# Properties predicted by machine learning for possibly hypothetical materials

Zn7V3O12(SeO4)(OH)3 (space group P63mc) | ML-r²SCAN shifted to the HSE06 gap | ordinary-ray index of refraction at a wavelength of 589 nm 1.99
orthorhombic KNaAl<sub>2</sub>O(SbO<sub>4</sub>)<sub>2</sub> (space group Pnma, #62) | ML-r²SCAN with spin–orbit coupling | r2SCAN gap with SOC 3.28 eV